# Output of a DFT surrogate for materials that may not exist

Within an ML model of the study of adsorption in HSE06+D4 (starting from r²SCAN+D4's structures), the (101) Al8Ge5As12Se35 surface (space group P-1) is found to have a CO adsorption energy (HSE06+D4) of -0.4 eV.